Q: What does ML-r2SCAN meta-GGA give for ZnSnHg4P2Pt7 [P2/m, monoclinic]?
A: The estimated band-gap energy is 0.00 eV.

Q: What does ML-r2SCAN meta-GGA give for PuPtH6 [R-3m, rhombohedral]?
A: The estimated band-gap energy is 0.00 eV.

Q: What does ML-r2SCAN+rVV10 give for MgZrO3·H2O [P1, triclinic]?
A: The estimated band-gap energy is 4.67 eV.

Task: estimate the ML-r2SCAN meta-GGA result for Ba2GeN2 [Cmce, orthorhombic].
Answer: estimated band-gap energy 0.00 eV